Estimated by a model fitted to DFT

Within ML-predicted r²SCAN+rVV10, Ta$_{2}$C(01$\bar{1}$2) (anti-CdI2 type) with a Pt$_{3}$Sn(111) overlayer (remark: this method has passed no lab check, and failed one on pairs that react) is found to have an interfacial cleavage energy of 3.95 J/m^2.
Within ML-predicted r²SCAN+rVV10, Pm-3m PrCd(111) on I4/mcm CuAl2(110) is found to have a work of separation (WoS) of 2.25 J/m^2.
Within ML-predicted r²SCAN+rVV10, SrMg$_{2}$N$_{2}$(10$\bar{1}$1) [P$\bar{3}$m1] covered by Cs$_{2}$SnCl$_{6}$(100) [Fm$\bar{3}$m] is found to have a work of separation (WoS) of 0.19 J/m^2.
Within ML-predicted r²SCAN+rVV10, Pt$_{2}$B(0001) [P6$_{3}$/mmc] covered by Hf$_{5}$Al$_{3}$N(0001) [P6$_{3}$/mcm] is found to have a work of separation (WoS) of 4.82 J/m^2.
InSb(100) [F$\bar{4}$3m] covered by TeO$_{2}$(101) [P4$_{1}$2$_{1}$2] was studied in ML-predicted r²SCAN+rVV10, where its work of separation (WoS) equals 0.61 J/m^2.
Within ML-predicted r²SCAN+rVV10, Zr(10$\bar{1}$0) [P6$_{3}$/mmc] covered by Ti$_{6}$O(10$\bar{1}$0) [P$\bar{3}$1c] is found to have a work of separation (WoS) of 4.12 J/m^2.
AlGaAs$_{2}$(100) [P$\bar{4}$m2] [zincblende (110)] covered by Pd$_{7}$Se$_{2}$(001) [P2$_{1}$/c] was studied in ML-predicted r²SCAN+rVV10 (remark: this method failed a lab check: work of separation), where its work of separation (WoS) equals 2.03 J/m^2.
La(001) on Si3N4(10−10) (β-silicon nitride structure) was studied in ML-predicted r²SCAN+rVV10 (remark: this method failed its lab check), where its interfacial cleavage energy equals 2.24 J/m^2.
PtCoO$_{2}$(01$\bar{1}$2) [R$\bar{3}$m] covered by Cu$_{3}$Sn(001) [Pmmn] was studied in ML-predicted r²SCAN+rVV10, where its work of separation (WoS) equals 1.59 J/m^2.
Within ML-predicted r²SCAN+rVV10, GaSb(110) [F$\bar{4}$3m] covered by Ru$_{2}$Si(010) [Pnma] (remark: this method failed a lab check: work of separation) is found to have a work of separation (WoS) of 2.41 J/m^2.
Ta$_{2}$O$_{5}$(110) [C2/c] covered by ThNi$_{2}$(10$\bar{1}$0) [P6/mmm] was studied in ML-predicted r²SCAN+rVV10 (remark: this method failed a lab check: work of separation), where its work of separation (WoS) equals 2.11 J/m^2.
Within ML-predicted r²SCAN+rVV10, P63/m Nb3S4(10-10) on I-42d AgAlS2(101) (remark: this method failed a lab check: work of separation) is found to have a work of separation (WoS) of 1.02 J/m^2.
Within ML-predicted r²SCAN+rVV10, Cd(0001) on HfSiO4(100) (zircon structure) (remark: this method failed a lab check: a work of adhesion's change between two substrates) is found to have an interfacial cleavage energy of 0.49 J/m^2.
Within ML-predicted r²SCAN+rVV10, WP$_{2}$(021) [Cmc2$_{1}$] covered by ScGe(111) [Cmcm] is found to have a work of separation (WoS) of 1.8 J/m^2.
Within ML-predicted r²SCAN+rVV10, YSi$_{2}$(11$\bar{2}$0) [P6/mmm] covered by FeNi(001) [P4/mmm] is found to have a work of separation (WoS) of 2.91 J/m^2.
Within ML-predicted r²SCAN+rVV10, Ni$_{2}$B(110) [I4/mcm] covered by ZrRh$_{3}$(111) [Pm$\bar{3}$m] is found to have a work of separation (WoS) of 4.3 J/m^2.
P21/m Zn3Mo2O9(10-2) on Cmcm CaSO4(010) was studied in ML-predicted r²SCAN+rVV10, where its work of separation (WoS) equals 0.47 J/m^2.
Pm-3m ThTe(110) on I4/mmm La2BiO2(103) was studied in ML-predicted r²SCAN+rVV10, where its work of separation (WoS) equals 1.25 J/m^2.
AuSn(0001) [P6$_{3}$/mmc] covered by LaSe(100) [Fm$\bar{3}$m] was studied in ML-predicted r²SCAN+rVV10, where its work of separation (WoS) equals 1.65 J/m^2.
Within ML-predicted r²SCAN+rVV10, TbVO$_{4}$(100) [I4$_{1}$/amd] covered by ZrO$_{2}$(111) [Fm$\bar{3}$m] is found to have a work of separation (WoS) of 1.28 J/m^2.
KBr(100) [Fm$\bar{3}$m] covered by AlB$_{2}$(10$\bar{1}$2) [P6/mmm] was studied in ML-predicted r²SCAN+rVV10 (remark: this method failed a lab check: work of separation), where its work of separation (WoS) equals 0.4 J/m^2.
Within ML-predicted r²SCAN+rVV10, Pnma BaCu2S2(101) on P-3m1 Nd2O3(0001) is found to have a work of separation (WoS) of 0.98 J/m^2.
NaCl(001) (rock salt type) with a La(001) overlayer was studied in ML-predicted r²SCAN+rVV10 (remark: this method failed a lab check: a work of adhesion's change between two substrates), where its interfacial cleavage energy equals 0.32 J/m^2.
VH$_{2}$(111) [Fm$\bar{3}$m] covered by C(0001) [P6$_{3}$/mmc] was studied in ML-predicted r²SCAN+rVV10, where its work of separation (WoS) equals 0.44 J/m^2.